Surrogate-model predictions for real and hypothetical materials.

ML-r²SCAN predicts that LaInF6 (R-3) has a gap slope with pressure of 48 meV/GPa. ML-r²SCAN gives CaY2Ag6 (P6/mmm) (remark: probably metallic, and in good metals electrons carry most of the heat) a minimum lattice thermal conductivity of 0.464 W/(m K). ML-r²SCAN predicts that Ag3Cu4 (P63/m) has a reflectance (550 nm) of 75.6 %. ML-r²SCAN+rVV10 predicts that La3AlAs4 (P-43m) (at 300 K) has a median speed (heat carriers) of 2.01 km/s. ML-r²SCAN gives Ba2AcCu2InO7 (P4/mmm) an estimated gap slope with log volume of -0.48 eV. ML-r²SCAN gives MgV2PbSe2S (C2/m) a widest phonon gap of 22 cm-1. ML-r²SCAN+SOC gives TlCr4VS8 (Cm) a conduction spin splitting of 1.7 meV. ML-r²SCAN gives BaFe2Si9 (P6/mmm) a permittivity at 633 nm (ε1) of 17.3.